Estimates, from a fitted model

For each compound: ML-estimated band-gap energy [electronvolts]; ML-estimated Debye temperature θ_D [kelvin]; ML-estimated dielectric constant; ML-estimated thermal conductivity k [W/mK]
Rb3Bi1.7Sb0.3Br9 | 2.4, 130, 13.2, 0.28
NiS0.83Se1.17 | 0.22, 332, 14.9, 3.9
cesium molybdenum niobium selenide CsMoNbSe6 | 1.3, 146, 11.0, 1.0
Te5AlCu2Bi | 0.54, 167, 17.3, 0.9
Pr(AlS2)3 | 2.9, 341, 14.5, 1.2
RbSnI2Br | 1.6, 123, 21.2, 0.34
TmZr4Te8H7O25 | 3.9, 295, 13.1, 1.2
calcium tin selenide Ca0.5Sn0.5Se | 1.1, 238, 33.8, 1.3
In0.1Ga0.9Cu0.68Ag0.3Se2 | 1.6, 236, 10.5, 1.5
beryllium tin sulfide BeSnS3 | 2.4, 282, 11.3, 2.7
CsNb2AsSe10 | 1.3, 163, 11.9, 0.72
GdCd3.96Zn0.04B3O10 | 3.8, 367, 11.9, 2.1
La4FeSb1.97Sn0.03Se10 | 0.71, 214, 25.6, 0.73
Fe1.906P0.0396As0.017O3 | 2.2, 562, 21.2, 8
NaSm3GeO7 | 5.0, 414, 16.3, 1.7
Tl4Mg(SiSe3)2 | 1.8, 142, 23.8, 0.37
Na2SnZnS4 | 2.6, 226, 8.3, 1.9
strontium chromium rhenium oxide Sr2Cr0.73Re1.27O6 | 0.19, 442, 23.1, 3.0
Cs2CaS2(H2O)2 | 4.2, 199, 8.2, 1.0
LaCd3P2.94As0.06 | 0.73, 268, 22.3, 2.3
cesium indium selenide Cs2In8Se13 | 2.0, 159, 10.9, 0.77
CoC1.94O0.06S2N2 | 3.0, 255, 6.3, 4.0
CuInSe0.42S1.58 | 1.4, 257, 11.4, 3.4
cesium gallium silver bromide Cs2GaAgBr6 | 2.6, 137, 7.7, 0.41